# Predictions of a model fitted to DFT for real and hypothetical materials

Calculations on the (112) surface of SrCo₄In₆ [Fmm2] with an ML model of the study of adsorption in HSE06 (starting from r2SCAN's structures) yield an E_ads of NH₃ (HSE06) of -0.89 eV.
With ML-DFT-r2SCAN, we obtain for the (21-31) surface of Ta2TcRh9 [R-3m] a DFT-r2SCAN adsorption energy of atomic sulfur of -2.79 eV.
With ML-DFT-r2SCAN, we obtain for the (100) surface of Ti₃Mo₂Ga₃ [Amm2] a DFT-r2SCAN adsorption energy of atomic hydrogen of -1.13 eV.
Calculations on the (001) surface of YTh₂Nb₆Cu₃ [C2/c] with ML-RPBE yield a N adsorption energy (RPBE) of -1.69 eV.
With an ML model of the study of adsorption in HSE06+D4 (starting from r2SCAN's structures), we obtain for the (001) surface of Y₂SiAsTe₂ [P-4m2] a HSE06+D4 adsorption energy of sulfur of 0.24 eV.
With ML-RPBE, we obtain for the (113) surface of Sc₄Bi₈Te₂Ir₇O₄₄ [P4/mmm] a CO adsorption energy using the revised PBE functional of Hammer, Hansen and Nørskov of -1.26 eV.
Calculations on the (100) surface of LaY₂Mg₂In₅Rh₆ [I4mm] with an ML model of the study of adsorption in HSE06+D4 (starting from r2SCAN's structures) yield an adsorption energy E_ads of H₂O calculated using HSE06 with the D4 dispersion correction of -0.92 eV.
With ML-RPBE, we obtain for the (111) surface of manganese mononitride [Fm-3m] an O adsorption energy (RPBE) of 0.24 eV.
Calculations on the (100) surface of PmMnB₂HO₅ [Fd-3m] with ML-RPBE yield a H adsorption energy (RPBE) of 0.44 eV.
With an ML model of the study of adsorption in HSE06 (starting from r2SCAN's structures), we obtain for the (311) surface of Ga₅Ge₃ [P-43m] a S adsorption energy (HSE06) of -0.77 eV.
Calculations on the (10-10) surface of Ta₃Sb [P6₃/mmc] with ML-RPBE yield a Cl adsorption energy (RPBE) of -1.90 eV.
With an ML model of the study of adsorption in HSE06+D4 (starting from r2SCAN+rVV10's structures), we obtain for the (11-20) surface of Ba7CaAl16Te32 [R-3] a HSE06+D4 adsorption energy of hydrogen of 0.31 eV.
Calculations on the (010) surface of RbMgNbO₄ [Pna2₁] with ML-RPBE yield a H adsorption energy (RPBE) of 0.96 eV.
With ML-BEEF-vdW, on RPBE's structures, we obtain for the (010) surface of Ga₁₀Cu₉Ge₆Au₂₀ [C2/m] a BEEF-vdW hydrogen adsorption energy E_ads of 0.13 eV.
With an ML model of the study of adsorption in HSE06 (starting from r2SCAN's structures), we obtain for the (210) surface of Ba₃Si [Pnma] a H adsorption energy (HSE06) of -0.69 eV.
Calculations on the (110) surface of TiSb₉C₄ [Im-3] with ML-DFT-r2SCAN yield a DFT-r2SCAN adsorption energy of atomic nitrogen of 0.14 eV.
Calculations on the (211) surface of Sr₃Rh₂ [P4/mbm] with ML-BEEF-vdW, on RPBE's structures yield a BEEF-vdW hydrogen adsorption energy E_ads of -0.69 eV.
Calculations on the (101) surface of TiMnGa2 [P4/mmm] with ML-RPBE yield a CH₃ adsorption energy using the revised PBE functional of Hammer, Hansen and Nørskov of 0.61 eV.
With an ML model of the study of adsorption in HSE06+D4 (starting from r2SCAN's structures), we obtain for the (111) surface of AuCr₂S₄ [Fd-3m] a HSE06+D4 adsorption energy of sulfur of -0.52 eV.
With ML-DFT-r2SCAN, we obtain for the (210) surface of Th₅OsTe₄ [P4/m] a DFT-r2SCAN adsorption energy of atomic hydrogen of -0.76 eV.
Calculations on the (100) surface of LaNiGe₃ [I4mm] with ML-RPBE yield a H adsorption energy (RPBE) of 0.02 eV.
Calculations on the (10-14) surface of Ti₆VO₁₂ [R-3] with ML-RPBE yield a H adsorption energy (RPBE) of -0.01 eV.
Calculations on the (105) surface of ordered CeTe₀.₈Se₀.₂ [Immm] with ML-RPBE yield a N adsorption energy (RPBE) of -0.97 eV.
Calculations on the (001) surface of NiB3 [P-1] with ML-RPBE yield a H adsorption energy (RPBE) of -0.39 eV.
With ML-RPBE, we obtain for the (010) surface of Li₂Th₆O₁₃ [C2/m] a H adsorption energy (RPBE) of 0.79 eV.
Calculations on the (31-1) surface of Mg₂Zr₂C₃ [C2/m] with ML-RPBE yield an O adsorption energy (RPBE) of -1.40 eV.
Calculations on the (201) surface of Nb₂NiSi₂ [C2/m] with an ML model of the study of adsorption in HSE06 (starting from r2SCAN's structures) yield an E_ads of OH (HSE06) of -1.20 eV.
With ML-RPBE, we obtain for the (010) surface of TiPd₃ [Pca2₁] a CO adsorption energy using the revised PBE functional of Hammer, Hansen and Nørskov of -1.10 eV.
Calculations on the (110) surface of YRh₂Pb₂ [P4/nmm] with an ML model of the study of adsorption in HSE06+D4 (starting from r2SCAN's structures) yield a HSE06+D4 adsorption energy of hydrogen of -0.77 eV.
Calculations on the (2-1-16) surface of Mn2Sb3 [R-3] with ML-DFT-r2SCAN yield a DFT-r2SCAN adsorption energy of atomic hydrogen of 0.17 eV.
With ML-DFT-r2SCAN, we obtain for the (11-1) surface of Ni₂₀SnSb₄S₉ [C2] a DFT-r2SCAN adsorption energy of atomic fluorine of -0.37 eV.
Calculations on the (110) surface of GdZr₂ [I4/mmm] with an ML model of the study of adsorption in HSE06+D4 (starting from r2SCAN+rVV10's structures) yield a HSE06+D4 adsorption energy of sulfur of -3.88 eV.